Estimates from a network trained on simulations for possibly hypothetical materials (not calculations)

| formula | symmetry | system | method | remark | result |
|---|---|---|---|---|---|
| indium(III) antimonide | P6$_{3}$mc | $\mathrm{Sn_{Sb}}$ center | ML-r2SCAN+rVV10 with HSE06 band edges | further charges may be stable | transition level above valence band (0/-1) 0.02 eV |
| BaInUF$_{6}$ | P312 | - | ML-r2SCAN+U and HSE06 | - | static dielectric constant 12.4 |
| stack with a mixed oxide of rubidium (75%) and radium (25%) between amorphous SiO$_{2}$ and amorphous HfO$_{2}$ | - | - | ML-r²SCAN | a learned potential made the glass; this method failed a lab check; the HfO2 is largely crystalline | threshold shift -2.038 V |
| glassy silicon yttrium scandium oxynitride (Si$_{0.51}$Y$_{0.34}$Sc$_{0.15}$O$_{0.933}$N$_{0.548}$) | - | - | ML-r²SCAN | a learned potential made the glass | formation energy -2.61 eV/atom |
| GaScN$_{2}$ | Pmc2$_{1}$ | neutral $\mathrm{V_{Ga}}$ center, Ga-rich | ML-r²SCAN | - | formation energy 6.72 eV |
| nickel tellurite | Pnma | - | ML-r2SCAN+U | - | mean electron effective mass 2.73 m_e |
| InGa$_{2}$S$_{4}$ | P4/nnc | (100) surface, from the bulk band edges | ML-r²SCAN | - | ionization energy 6.74 eV |
| Br solute in Pd at 800 K | - | - | ML-r²SCAN | - | free energy of segregation to grain boundaries -0.73 eV |
| Sr2MgAg4Sn | R-3m | - | ML-r²SCAN | - | plasma frequency 3.89 eV |
| Fm-3m Ca(111) on Pnma CaSc2O4(100) | - | - | ML-r2SCAN+rVV10 | this method failed a lab check | work of separation 1.05 J/m² |
| Na$_{2}$Zn$_{3}$F$_{8}$ | C2/m | - | ML-r2SCAN+rVV10 | - | bulk modulus 57 GPa |
| tin | I4$_{1}$/amd | dilute Ru solute | ML-r²SCAN | - | heat of solution from its element 0.96 eV |
| aluminum antimonide (001) covered by cobalt | - | - | ML-r²SCAN | - | interface energy 1.58 J/m² |
| a-ZrO$_{2}$ with a crystalline Ti$_{3}$Ir metal gate | - | - | ML-r²SCAN | a learned potential made the glass; this method failed a lab check | effective work function 3.65 eV |
| bilayer Fe3S4 | - | - | ML-r2SCAN+rVV10 | this method failed a lab check | work of separation 0.381 J/m² |
| tantalum(111) on a niobium phosphide (101) substrate | - | - | ML-r2SCAN+rVV10 | this method failed a lab check | work of separation 4.50 J/m² |